Compound & Space group & System & Theory & Remark & Energy of defect formation with the Fermi level at the gap centre [eV] \\
\hline
MgBa3Te2S3 & P21 & vacant S site (Va_S), growth conditions giving the lowest defect formation energy & ML-r2SCAN+rVV10 with HSE06 band edges & further charges may be stable & 0.80 \\